Surrogate-model predictions

{"formula": "Im-3m W(110) on P-3m1 Zr5Te6(11-20)", "xc": "ML-predicted r2SCAN+rVV10", "ideal work of separation (W_sep) [J m-2]": 3.03}
{"formula": "rhombohedral Th3N4 (0001) covered by cubic NiO (100)", "xc": "ML-predicted r2SCAN+rVV10", "ideal work of separation (W_sep) [J m-2]": 0.97}
{"formula": "Cmcm BaCu4S3(011) on P4mm BaTiO3(210)", "xc": "ML-predicted r2SCAN+rVV10", "ideal work of separation (W_sep) [J m-2]": 1.1}
{"formula": "Fm-3m Ag(100) on Pm-3m PdCu3(111)", "xc": "ML-predicted r2SCAN+rVV10", "ideal work of separation (W_sep) [J m-2]": 2.62}
{"formula": "tetragonal Zr5Te4 (110) covered by tetragonal In (110)", "xc": "ML-predicted r2SCAN+rVV10", "ideal work of separation (W_sep) [J m-2]": 0.97}
{"formula": "cubic TmIn3 (100) covered by tetragonal Hf3Ge2 (100)", "xc": "ML-predicted r2SCAN+rVV10", "ideal work of separation (W_sep) [J m-2]": 2.54}
{"formula": "cubic BaZrO3 (110) covered by cubic MgRh2O4 (110)", "xc": "ML-predicted r2SCAN+rVV10", "ideal work of separation (W_sep) [J m-2]": 2.98}
{"formula": "orthorhombic LaOS (110) covered by monoclinic TaSe3 (10-1)", "xc": "ML-predicted r2SCAN+rVV10", "remark": "this method failed a lab check: work of separation", "ideal work of separation (W_sep) [J m-2]": 0.41}
{"formula": "P4/mmm FePd(001) on Fm-3m Ir2P(100)", "xc": "ML-predicted r2SCAN+rVV10", "ideal work of separation (W_sep) [J m-2]": 7.1}
{"formula": "hexagonal Hf3Al3C5 (0001) covered by tetragonal ZrAl3 (101)", "xc": "ML-predicted r2SCAN+rVV10", "ideal work of separation (W_sep) [J m-2]": 2.61}
{"formula": "hexagonal Ti2AlN (0001) covered by cubic Li (100)", "xc": "ML-predicted r2SCAN+rVV10", "ideal work of separation (W_sep) [J m-2]": 2.05}
{"formula": "hexagonal TaB2 (0001) covered by cubic PrCd (100)", "xc": "ML-predicted r2SCAN+rVV10", "ideal work of separation (W_sep) [J m-2]": 3.77}
{"formula": "Al(001) on Ta2C(01−12) (anti-CdI2 structure)", "xc": "ML-predicted r2SCAN+rVV10", "remark": "this method has passed no lab check, and failed one on pairs that react", "separation work [J m-2]": 3.3}
{"formula": "tetragonal Ba2ZrO4 (110) covered by cubic LaS (100)", "xc": "ML-predicted r2SCAN+rVV10", "remark": "this method failed a lab check: work of separation", "ideal work of separation (W_sep) [J m-2]": 1.01}
{"formula": "orthorhombic SrZnO2 (100) covered by cubic C (111)", "xc": "ML-predicted r2SCAN+rVV10", "ideal work of separation (W_sep) [J m-2]": 1.5}
{"formula": "hexagonal CaIn2P2 (10-12) covered by rhombohedral Bi (0001)", "xc": "ML-predicted r2SCAN+rVV10", "remark": "this method failed a lab check: work of separation", "ideal work of separation (W_sep) [J m-2]": 0.64}
{"formula": "orthorhombic CsPbBr3 (010) covered by cubic Mo (110)", "xc": "ML-predicted r2SCAN+rVV10", "remark": "this method failed a lab check: work of separation", "ideal work of separation (W_sep) [J m-2]": 1.45}
{"formula": "orthorhombic Sc2S3 (001) covered by orthorhombic TaB (010)", "xc": "ML-predicted r2SCAN+rVV10", "remark": "this method failed a lab check: work of separation", "ideal work of separation (W_sep) [J m-2]": 2.12}
{"formula": "hexagonal C (0001) covered by orthorhombic V2C (110)", "xc": "ML-predicted r2SCAN+rVV10", "ideal work of separation (W_sep) [J m-2]": 1.46}
{"formula": "rhombohedral Bi2Te3 (0001) covered by hexagonal SrAgP (0001)", "xc": "ML-predicted r2SCAN+rVV10", "ideal work of separation (W_sep) [J m-2]": 0.83}
{"formula": "hexagonal BN (0001) covered by cubic TiRu (100)", "xc": "ML-predicted r2SCAN+rVV10", "remark": "this method failed a lab check: work of separation", "ideal work of separation (W_sep) [J m-2]": 1.32}
{"formula": "CuAu (101) in contact with TiO2 (110) (rutile type)", "xc": "ML-predicted r2SCAN+rVV10", "remark": "this method failed a lab check: a work of adhesion's change between two substrates", "separation work [J m-2]": 0.98}
{"formula": "tetragonal PtS (101) covered by rhombohedral B6P (10-11)", "xc": "ML-predicted r2SCAN+rVV10", "ideal work of separation (W_sep) [J m-2]": 2.05}
{"formula": "Cmc21 Gd3GaO6(110) on Fm-3m LiCl(100)", "xc": "ML-predicted r2SCAN+rVV10", "ideal work of separation (W_sep) [J m-2]": 0.74}
{"formula": "tetragonal PbTiO3 (100) covered by trigonal CaZn2P2 (10-11)", "xc": "ML-predicted r2SCAN+rVV10", "ideal work of separation (W_sep) [J m-2]": 1.21}
{"formula": "rhombohedral Ti5Al2C3 (0001) covered by monoclinic Nb2Se (100)", "xc": "ML-predicted r2SCAN+rVV10", "ideal work of separation (W_sep) [J m-2]": 3.13}
{"formula": "Fm-3m ZrC(100) on Pnma SrCO3(101)", "xc": "ML-predicted r2SCAN+rVV10", "remark": "this method failed a lab check: work of separation", "ideal work of separation (W_sep) [J m-2]": 0.71}
{"formula": "tetragonal Sr2TiO4 (001) covered by cubic FeRh (100)", "xc": "ML-predicted r2SCAN+rVV10", "remark": "this method failed a lab check: work of separation", "ideal work of separation (W_sep) [J m-2]": 1.69}
{"formula": "cubic Rh (111) covered by hexagonal Hf5Si3 (0001)", "xc": "ML-predicted r2SCAN+rVV10", "ideal work of separation (W_sep) [J m-2]": 5.11}
{"formula": "tetragonal LaSF (001) covered by hexagonal Sr (10-11)", "xc": "ML-predicted r2SCAN+rVV10", "remark": "this method failed a lab check: work of separation", "ideal work of separation (W_sep) [J m-2]": 0.93}
{"formula": "cubic PdSb2 (111) covered by cubic ScPt (111)", "xc": "ML-predicted r2SCAN+rVV10", "ideal work of separation (W_sep) [J m-2]": 2.93}
{"formula": "trigonal Mg3Sb2 (10-11) covered by hexagonal Tl (10-11)", "xc": "ML-predicted r2SCAN+rVV10", "remark": "this method failed a lab check: work of separation", "ideal work of separation (W_sep) [J m-2]": 0.63}